Estimated by a model fitted to DFT

- HfO2 (space group Pca21), O on Hf's site next to a vacancy of O: surrogate hybrid DFT (HSE06) (remark: shallow levels aren't counted) E_CBM - E(0/2-) 2.27 eV
- α-Al₂O₃, carbon at an interstitial site neighboring iron on the aluminum site: ML-predicted hybrid DFT (HSE06) binding energy of the complex (neutral defects, positive = bound) 1.38 eV
- CSi (space group #186), copper diffusing interstitially, 4H, charge state 0: surrogate DFT (r2SCAN) migration barrier 1.22 eV